tetragonal CaMgIn intermetallic [P4/nmm] by ML-r2SCAN => phonon free energy Fph(600 K) -187 meV atom⁻¹
Ca16La9Cu6P3 [Amm2] by ML-r2SCAN => width of the hyperbolic frequency range 0.000 eV
double perovskite La₂MnCrO₆ by ML-r²SCAN+U shifted to the HSE06 gap => V-number 13.8
delta-aluminum oxide hydroxide [Pmn2₁], at 300 K by ML-r2SCAN => κph ∥ c 28.2 W m⁻¹ K⁻¹
orthorhombic In₃Ni₃SnBi₆ intermetallic [Pmc2₁] by ML-HSE06 => estimated band gap including spin-orbit coupling 0.00 eV
cubic yttrium rhodium silicide (Y₄Rh₁₂Si) [Im3̄m] by ML-r2SCAN => imaginary part of the dielectric constant due to interband transitions at 1.5 eV 25.2
Rh(001)/B-terminated HfB₂(0001) interface by ML-r²SCAN+rVV10 => interfacial distance 1.79 angstrom
tetragonal FeNi₁₅ intermetallic [P4/mmm] by ML-r2SCAN (remark: probably metallic, and in good metals electrons carry most of the heat) => glass limit of κ_lat 1.49 W m⁻¹ K⁻¹
rhombohedral KH₃Cl₄ [R3̄c] by ML-r²SCAN + spin-orbit coupling => spin splitting of the conduction band 0.0 meV
tetragonal VPd₄Ag intermetallic [P4/mmm] by ML-r2SCAN => θ_Debye 309 K
HfSc2Pd [P4mm] by ML-r2SCAN => imaginary part of the dielectric constant due to interband transitions at 1 eV 35.9
hexagonal Sr₂Y₉Co₆Sn₁₁Pd₄Ru₃ [P6̄2m] by ML-r2SCAN => estimated band gap including spin-orbit coupling 0.00 eV